* K2Zn3GeP4 (R3m), neutral K vacancy, K-rich: ML-r2SCAN formation energy 1.88 eV
* tetragonal HfN3Ti2 (I4/mmm, no. 139), neutral nitrogen vacancy defect, N-rich growth conditions: ML-r2SCAN formation energy 2.95 eV